Estimated by a model fitted to DFT

ML-r²SCAN+rVV10 predicts that the cubic SrF2(111)/rhombohedral KPrS2(0001) interface has an interface separation energy of 0.3 J m-2.

ML-r²SCAN+rVV10 gives the CrB-type NiB(010)/tetragonal NbTe4(100) interface an interface separation energy of 1 J m-2.

ML-r²SCAN+rVV10 predicts that the CsCl-type TmTl(110)/cubic K2Se(110) interface (remark: this method failed a lab check: work of separation) has an interface separation energy of 0.9 J m-2.

ML-r²SCAN+rVV10 gives the hexagonal CaP(10-10)/tetragonal ZnSiAs2(110) interface an interface separation energy of 1.2 J m-2.

ML-r²SCAN+rVV10 predicts that Ca(111) on MoN(0001) (δ-MoN structure) (remark: this method has passed no lab check, and failed one on pairs that react) has a work of interfacial separation per unit area of 3.5 J m-2.

ML-r²SCAN+rVV10 gives the orthorhombic RuB2(100)/L21 Co2MnGe(111) interface an interface separation energy of 4.3 J m-2.

ML-r²SCAN+rVV10 predicts that P-6m2 TaN(10-10) on P63/mmc Ti3Al(0001) has an interface separation energy of 3.8 J m-2.

ML-r²SCAN+rVV10 predicts that Fm-3m Li2Te(111) on P42/mnm SnO2(110) has an interface separation energy of 0.9 J m-2.

ML-r²SCAN+rVV10 gives the rock-salt GdSb(100)/monoclinic HfTe3(001) interface an interface separation energy of 1 J m-2.

ML-r²SCAN+rVV10 predicts that the cubic Rb2PbCl6(111)/cubic BeSe(111)A interface has an interface separation energy of 1 J m-2.

ML-r²SCAN+rVV10 predicts that I41/amd Sn(100) on Pn-3m Cu2O(110) (remark: this method failed a lab check: work of separation) has an interface separation energy of 1.6 J m-2.

ML-r²SCAN+rVV10 gives P4/mcc NbTe4(111) on P6/mmm ZrB2(10-11) an interface separation energy of 2 J m-2.